At the ML-r2SCAN, quasi-harmonic to first order level, ordered Li2Ge1.5Si0.5O5 in P1 shows a mean linear thermal expansion at 300 K by r2SCAN of 9.0 10⁻⁶/K.